# Machine-learning estimates (not simulated directly)

At the ML-r²SCAN level, the (10-19) surface plane of hexagonal Au5B4 (P63/mmc) shows an electron work function of 5.15 eV.
According to ML-r²SCAN, the (0 4 1) surface plane of orthorhombic Mn2Ir5Y (Pbam) has an electron work function of 4.43 eV.
At the ML-r²SCAN level, the (11-20) surface plane of rhombohedral ordered Mg0.75Cd0.25Rh (R-3m) shows an electron work function of 4.36 eV.
According to ML-PBEsol, the (10-10) surface of Sc3Hf2B4N3 (P63mc) has an electron work function of 3.35 eV.
At the ML-r²SCAN level, the (1 3 0) surface plane of orthorhombic Bi2O2(BO3) (Cmc21) shows an electron work function of 5.83 eV.
According to ML-r2SCAN+rVV10, the (100) surface of LaTi6Ir2S13 (P4mm) has an electron work function of 4.73 eV.
According to ML-r²SCAN, the (1 1 0) surface plane of tetragonal YCu4In6 (I-42m) has an electron work function of 4.08 eV.
According to ML-r²SCAN, the (210) surface of LaIrAl (Pnma) has an electron work function of 3.22 eV.
According to ML-r2SCAN+rVV10, the (1 1 0) surface plane of cubic Ru3Si (Pm-3n) has an electron work function of 4.80 eV.
According to ML-r2SCAN+D4, the (0001) surface plane of rhombohedral YSc2Se4 (R-3m) has an electron work function of 4.77 eV.
According to ML-r²SCAN, the (1 1 0) surface plane of orthorhombic Zn6Mo (Pbcm) has an electron work function of 4.26 eV.
At the ML-r2SCAN+rVV10 level, the (0001) surface plane of trigonal Ac7Cu2Se17 (P-3m1) shows an electron work function of 5.87 eV.
According to ML-r2SCAN+rVV10, the (0 1 0) surface plane of monoclinic Sr2InZrO6 (P21/c) has an electron work function of 6.03 eV.
According to ML-r2SCAN+rVV10, the (0 0 1) surface plane of tetragonal KSb3Te2Rh5 (P4mm) has an electron work function of 1.98 eV.
At the ML-r²SCAN level, the (0001) surface plane of trigonal Sc18Cu3Mo10As4P14 (P-3m1) shows an electron work function of 4.20 eV.
According to ML-r2SCAN+rVV10, the (1 0 7) surface plane of tetragonal BaGa2O2 (I4/mmm) has an electron work function of 2.93 eV.
At the ML-r²SCAN level, the (1 1 1) surface plane of cubic Co2TiV (Fm-3m) shows an electron work function of 3.50 eV.
According to ML-r2SCAN+rVV10, the (1 -1 0) surface plane of triclinic CsHf9Ga6Si9C7 (P-1) has an electron work function of 3.74 eV.
According to ML-r²SCAN, the (3 1 -2) surface plane of monoclinic Ag3BiHg2O6 (C2/m) has an electron work function of 5.61 eV.
At the ML-r²SCAN level, the (112) surface of InSiBi2 (I-42d) shows an electron work function of 4.15 eV.
At the ML-r²SCAN level, the (001) surface of La5Sn6B5S4 (I4/m) shows an electron work function of 4.35 eV.
According to ML-r²SCAN, the (1 0 0) surface plane of orthorhombic Ti3VIr2 (Cmmm) has an electron work function of 4.51 eV.
According to ML-PBEsol, the (0 0 1) surface plane of tetragonal Ti2Te (P4/nmm) has an electron work function of 4.12 eV.
At the ML-r²SCAN level, the (10-13) surface plane of hexagonal La3ZrB2P2 (P63/mmc) shows an electron work function of 2.76 eV.